a TiAl$_{3}$/Cd$_{2}$SeTe (001) stack was studied in ML-r2SCAN with HSE06 band edges (remark: this method failed a lab check), where its Schottky barrier Φ$_{n}$ equals -0.13 eV.
Within ML-r2SCAN with HSE06 band edges, a Rh$_{2}$Si/β-Ga$_{2}$O$_{3}$ ($\bar{2}$01) stack (remark: this method failed a lab check) is found to have a Schottky barrier Φ$_{n}$ of 0.29 eV.